Estimated by a model fitted to DFT

P-3m1 SiTe2(10-10) on Fd-3m Si(111) by ML-r2SCAN+rVV10 (remark: this method failed a lab check: work of separation) => work of separation 1.8 J/m2
Cu2SnTe3(121) on Sr4As2O(101) by ML-r2SCAN+rVV10 (remark: this method failed a lab check: work of separation) => work of separation 1 J/m2
TaRu(110) on NaMgAs(001) by ML-r2SCAN+rVV10 (remark: this method failed a lab check: work of separation) => work of separation 1.2 J/m2
aluminum(111)–Y-terminated yttrium diboride (0001) (aluminium diboride structure) interface by ML-r2SCAN+rVV10 (remark: this method has passed no lab check, and failed one on pairs that react) => work of separation 2.4 J/m2
Co2FeAl(100) on triiron silicide (100) by ML-r2SCAN+rVV10 => work of separation 5.8 J/m2
palladium(111)–zirconium nitride (001) (rock salt structure) interface by ML-r2SCAN+rVV10 (remark: this method has passed no lab check, and failed one on pairs that react) => work of separation 3.6 J/m2
ScPt3(111) on tin(100) by ML-r2SCAN+rVV10 => work of separation 2.5 J/m2
CoAl(110) on HfN(001) (rock salt structure) by ML-r2SCAN+rVV10 (remark: this method has passed no lab check, and failed one on pairs that react) => work of separation 3.1 J/m2
Fm-3m PbSe(111) on R-3 MgTiO3(0001) by ML-r2SCAN+rVV10 => work of separation 0.8 J/m2
NbRu(110) on niobium iron antimonide (100) by ML-r2SCAN+rVV10 (remark: this method failed a lab check: work of separation) => work of separation 3.8 J/m2
hexagonal cobalt(10-10) on bismuth indate (010) by ML-r2SCAN+rVV10 (remark: this method failed a lab check: work of separation) => work of separation 1.7 J/m2
Pt3Sn(111)–B-terminated zirconium diboride (0001) (aluminium diboride structure) interface by ML-r2SCAN+rVV10 (remark: this method has passed no lab check, and failed one on pairs that react) => work of separation 3.7 J/m2
tantalum(110)–molybdenum diboride (01−12) (rhombohedral molybdenum diboride structure) interface by ML-r2SCAN+rVV10 (remark: this method has passed no lab check, and failed one on pairs that react) => work of separation 5.2 J/m2
niobium diselenide (0001) on lithium iodide (100) by ML-r2SCAN+rVV10 (remark: this method failed a lab check: work of separation) => work of separation 0.3 J/m2
technetium(0001) on platinum(100) by ML-r2SCAN+rVV10 => work of separation 5.2 J/m2
gold(111) on zirconium carbide (100) by ML-r2SCAN+rVV10 => work of separation 2.1 J/m2